Estimates for ideal, clean interfaces

Ti5Al2C3(0001) on a TlErS2(0001) substrate was studied in ML-r2SCAN+rVV10 (remark: this method failed a lab check: work of separation), where its work of separation (WoS) equals 1.5 J/m^2.
F-43m BAs(110) on I4/mmm Ba2ZrS4(101) was studied in ML-r2SCAN+rVV10, where its work of separation (WoS) equals 0.7 J/m^2.
CaO(100) on a hexagonal CdSe(10-10) substrate was studied in ML-r2SCAN+rVV10, where its work of separation (WoS) equals 0.6 J/m^2.
Cmcm Hf3AlN(001) on Ibam Ba2ZnAs2(110) was studied in ML-r2SCAN+rVV10 (remark: this method failed a lab check: work of separation), where its work of separation (WoS) equals 1.3 J/m^2.
FePt(001) on a ZnIn2Te4(100) substrate was studied in ML-r2SCAN+rVV10 (remark: this method failed a lab check: work of separation), where its work of separation (WoS) equals 1.5 J/m^2.
Within ML-r2SCAN+rVV10, I41/amd Mo2N(101) on Pnma Sr2Si(100) (remark: this method failed a lab check: work of separation) is found to have a work of separation (WoS) of 2.1 J/m^2.
Fm-3m Cu(100) on Pmn21 Ag3PSe4(110) was studied in ML-r2SCAN+rVV10 (remark: this method failed a lab check: work of separation), where its work of separation (WoS) equals 1.6 J/m^2.
Within ML-r2SCAN+rVV10, P63/mmc ScTe(10-11) on Fm-3m TiN(100) is found to have a work of separation (WoS) of 1.1 J/m^2.
MoB(112) with a Ni(111) overlayer was studied in ML-r2SCAN+rVV10 (remark: this method has passed no lab check, and failed one on pairs that react), where its interfacial cleavage energy equals 4.5 J/m^2.
Im-3m Nb(100) on Pm-3m MgAg(100) was studied in ML-r2SCAN+rVV10, where its work of separation (WoS) equals 3.4 J/m^2.
SiGe(110) on a Pb2OClF(010) substrate was studied in ML-r2SCAN+rVV10, where its work of separation (WoS) equals 0.7 J/m^2.
Na(100) on a TiB2(10-11) substrate was studied in ML-r2SCAN+rVV10, where its work of separation (WoS) equals 1.2 J/m^2.
SmRh(111) on a PtSe2(0001) substrate was studied in ML-r2SCAN+rVV10, where its work of separation (WoS) equals 2 J/m^2.
LaCuO3(11-20) on a CdF2(110) substrate was studied in ML-r2SCAN+rVV10 (remark: this method failed a lab check: work of separation), where its work of separation (WoS) equals 1.2 J/m^2.
R-3m Bi2Te2Se(0001) on R-3 MnTiO3(0001) was studied in ML-r2SCAN+rVV10, where its work of separation (WoS) equals 0.4 J/m^2.
TiW(111) [bcc (111)] on a Ga(001) substrate was studied in ML-r2SCAN+rVV10, where its work of separation (WoS) equals 4.2 J/m^2.
Ir(111) on an InBi(102) substrate was studied in ML-r2SCAN+rVV10, where its work of separation (WoS) equals 2.4 J/m^2.
SiO2(001) (I-42d) on a Ba2ZnSb2(010) substrate was studied in ML-r2SCAN+rVV10, where its work of separation (WoS) equals 2 J/m^2.
Within ML-r2SCAN+rVV10, Os(10-10) on a hexagonal GaN(10-10) substrate (remark: this method failed a lab check: work of separation) is found to have a work of separation (WoS) of 2.9 J/m^2.
TiAl(101) on a Ni(110) substrate was studied in ML-r2SCAN+rVV10, where its work of separation (WoS) equals 4.9 J/m^2.
Hf(10-11) on a Tb(10-11) substrate was studied in ML-r2SCAN+rVV10, where its work of separation (WoS) equals 2.7 J/m^2.
Within ML-r2SCAN+rVV10, GaP(100) on a CuBSe2(101) substrate is found to have a work of separation (WoS) of 1.2 J/m^2.
Pt6Si5(001) on a Rb2PtCl6(111) substrate was studied in ML-r2SCAN+rVV10 (remark: this method failed a lab check: work of separation), where its work of separation (WoS) equals 0.7 J/m^2.
TaGe2(0001) on a KSmS2(10-14) substrate was studied in ML-r2SCAN+rVV10 (remark: this method failed a lab check: work of separation), where its work of separation (WoS) equals 1 J/m^2.
Within ML-r2SCAN+rVV10, DyH2(111) on an IrO2(110) substrate is found to have a work of separation (WoS) of 4.1 J/m^2.